Estimated by a model fitted to DFT

Im-3m K(110) on Im-3m Na(110) / ML-r2SCAN+rVV10 / work of interfacial separation 0.36 J/m^2
Pnma Ir2Si(001) on R-3m RbHoS2(0001) / ML-r2SCAN+rVV10 (remark: this method failed a lab check: work of separation) / work of interfacial separation 0.39 J/m^2
bcc W(110) on top of MgAl2Se4(0001) / ML-r2SCAN+rVV10 (remark: this method failed a lab check: work of separation) / work of interfacial separation 0.69 J/m^2
PrPt2(110) on top of Rb2O(110) / ML-r2SCAN+rVV10 (remark: this method failed a lab check: work of separation) / work of interfacial separation 1.55 J/m^2
KO(010) on top of Ca4As2O(001) / ML-r2SCAN+rVV10 / work of interfacial separation 1.03 J/m^2
Fm-3m Rh2P(111) on C2/m As2Te3(100) / ML-r2SCAN+rVV10 (remark: this method failed a lab check: work of separation) / work of interfacial separation 1.01 J/m^2
V3B2(100) on top of Li3TaO4(001) / ML-r2SCAN+rVV10 (remark: this method failed a lab check: work of separation) / work of interfacial separation 2.33 J/m^2
RhSi(110) on top of BAsO4(100) / ML-r2SCAN+rVV10 (remark: this method failed a lab check: work of separation) / work of interfacial separation 1.15 J/m^2